P10H15B3O5 (space group P21, no. 4) / ML-r²SCAN+rVV10 shifted to the HSE06 gap / refractive index at 589 nm 1.95
C4H4Br4O4Cd3 (space group Pbcn) / ML-r²SCAN+rVV10 shifted to the HSE06 gap / refractive index at 589 nm 1.87
K3Bi2Cl9 (space group P321, no. 150) / ML-r²SCAN shifted to the HSE06 gap+SOC / refractive index at 589 nm 2.00
Bi2GeS4 (space group Pnma, no. 62) / ML-r²SCAN shifted to the HSE06 gap+SOC / refractive index at 589 nm 4.51
SnAs4Te7 (space group P-3m1, no. 164) / ML-r²SCAN+rVV10 shifted to the HSE06 gap / refractive index at 589 nm 4.61
AgInSiTe4 (space group P-1) / ML-r²SCAN+rVV10 shifted to the HSE06 gap / refractive index at 589 nm 3.75
KCuHfSe3 (space group Pnma, no. 62) / ML-r²SCAN shifted to the HSE06 gap / refractive index at 589 nm 3.03
YGdWO6 (space group P-31c, no. 163) / ML-r²SCAN shifted to the HSE06 gap / refractive index at 589 nm 2.15
Na2KSbCl6 (space group Pna21, no. 33) / ML-r²SCAN shifted to the HSE06 gap+SOC / refractive index at 589 nm 1.87
Cs3Rb2NaAs2 (space group Ama2, no. 40) / ML-r²SCAN+rVV10 shifted to the HSE06 gap / refractive index at 589 nm 2.84
Ni2Mo3O8 (space group P63mc, no. 186) / ML-r²SCAN+U shifted to the HSE06 gap / refractive index at 589 nm 2.71
CsYMgSe3 (space group Cmcm, no. 63) / ML-r²SCAN+rVV10 shifted to the HSE06 gap / refractive index at 589 nm 2.29
RbInS2 (space group I-42d, no. 122) / ML-r²SCAN shifted to the HSE06 gap / refractive index at 589 nm 2.18
BaTeMo2O8 (space group P-3m1, no. 164) / ML-r²SCAN+U shifted to the HSE06 gap / refractive index at 589 nm 2.19
NaNpTiO5 (space group C2/c, no. 15) / ML-r²SCAN shifted to the HSE06 gap / refractive index at 589 nm 1.99
Na3TlPu2Se6 (space group P21/m, no. 11) / ML-r²SCAN+rVV10 shifted to the HSE06 gap / refractive index at 589 nm 2.31
H24C21S2N4O7 (space group P1, no. 1) / ML-r²SCAN+rVV10 shifted to the HSE06 gap / refractive index at 589 nm 1.93
BaPbV2O7 (space group I41/acd, no. 142) / ML-r²SCAN+rVV10 shifted to the HSE06 gap / refractive index at 589 nm 2.16
Sr3MgRu2O9 (space group P63/mmc) / ML-r²SCAN shifted to the HSE06 gap / refractive index at 589 nm 2.52
Cs3K9Tl4Zn3Sn11 (space group P21/m, no. 11) / ML-r²SCAN shifted to the HSE06 gap / refractive index at 589 nm 3.86
MgCoO2 (space group P4/mmm, no. 123) / ML-r²SCAN shifted to the HSE06 gap / refractive index at 589 nm 1.97
LaMg2H7 (space group P41212, no. 92) / ML-r²SCAN shifted to the HSE06 gap / refractive index at 589 nm 2.38
AuGaZrO4 (space group P2/c, no. 13) / ML-r²SCAN shifted to the HSE06 gap / refractive index at 589 nm 2.36
CaAl2Sb2O7 (space group R32) / ML-r²SCAN shifted to the HSE06 gap / refractive index at 589 nm 1.90